ML-r²SCAN+U gives monoclinic YAl3Cr2Te3S6 (P21) a B_0 of 43.9 GPa.
ML-r²SCAN with HSE06 band edges predicts that WGe2 on Ge(001) (remark: this method failed a lab check) has a φ_Bn of 0.63 eV.
ML-r²SCAN predicts that tetragonal Cr2NiB2 (P4/mbm) has a modulus of rigidity of 180 GPa.
ML-r²SCAN predicts that hexagonal SrZnOTe (P63mc) has an isotopically pure average lattice thermal conductivity at room temperature (r2SCAN, BTE) of 4.7 W m⁻¹ K⁻¹.
ML-r²SCAN+rVV10 gives monolayer arsenene on Mg(0001) a work per unit area to rigidly separate the interface of 0.47 J/m2.
ML-r²SCAN+rVV10 predicts that cubic ZrN(100)/scheelite-type CaWO4(001) (remark: this method failed a lab check) has a work of separation of 1.22 J/m2.
ML-r²SCAN+rVV10 gives monoclinic Tl2NpBr4F2 (C2/m) a hole effective mass m_p* of 3.8 m_0.
ML-HSE06 with spin–orbit coupling predicts that the interface of InAs with In0.25Al0.75As0.75Sb0.25 on a (001) InP0.5625As0.4375 substrate (remark: this method failed a lab check) has a CBO (second layer relative to the first layer) of 1.06 eV.
ML-r²SCAN predicts that orthorhombic Cu2SbAs (Amm2) has a modulus of rigidity of 24.6 GPa.
ML-r²SCAN predicts that triclinic Ga3N4 (P1) has a predicted band gap of 0.64 eV.
ML-HSE06 with spin–orbit coupling predicts that the interface of In0.4375Al0.5625As0.75Sb0.25 with SiGe (Ge content 37.5%) on a (110) GaAs substrate (remark: this method failed a lab check) has a VBO (first layer relative to the second layer) of 0.17 eV.
ML-HSE06 with spin–orbit coupling predicts that the interface of AlAsSb (Sb content 18.75%) with In0.375Al0.625As0.75Sb0.25 on a (001) AlSb substrate (remark: this method failed a lab check) has a CBO (second layer relative to the first layer) of 0.00 eV.
ML-r²SCAN+rVV10 predicts that Ag2CuBr4 (I-42m) has an electron band mass of 7.3 m_0.
ML-r²SCAN predicts that amorphous W80Ta20 (remark: a learned potential made the glass) has a density ρ of 16.65 g/cm³.
an ML model of a dielectric-dependent hybrid with spin–orbit coupling predicts that the interface of PbTi0.25Ge0.75O3 with SrSnO3 on a (001) SrTiO3 substrate (remark: this method failed a lab check) has a VBO (first layer relative to the second layer) of 1.61 eV.
ML-r²SCAN predicts that tetragonal Zr4TiCo (310) (P4/mcc) has an E_vac − E_F of 3.65 eV.
ML-r²SCAN+rVV10 predicts that a (0001)-oriented surface of trigonal Tm2Te3 (thulium sesquitelluride) (P-3m1) (remark: 4f levels left out) has a valence band maximum below the vacuum level of 6.02 eV.
ML-HSE06 predicts that orthorhombic Li3Ba2VN4 (Pnnm) has an E_form of -0.87 eV/atom.
ML-r²SCAN gives a neutral silver vacancy in rhombohedral Ag2Nb2O7 (R3m) (at the Ag-rich extreme) an E_f of 1.15 eV.
ML-r²SCAN+rVV10 gives SnSbAs (P4/nmm) an E_form of 0.04 eV/atom.
ML-r²SCAN+rVV10 predicts that YLuPa2Se4O4 (P-1) (at 300 K) has a lattice thermal conductivity κ_l in the absence of isotopic disorder of 3.7 W m⁻¹ K⁻¹.
ML-r²SCAN with HSE06 band edges gives a zirconium vacancy in tetragonal SrIn2ZrN4 (I-42m) (Δμ at the growth limit of lowest defect ΔH_f) (remark: further charges may be stable) a formation energy (E_F = E_g/2) of 4.81 eV.
ML-HSE06 gives rhombohedral TlBa2TaO6 (R-3) a predicted band gap of 3.94 eV.
ML-r²SCAN predicts that trigonal GdTa2Si2 (10-10) (P-3m1) has a γ_surf of 2.14 J/m2.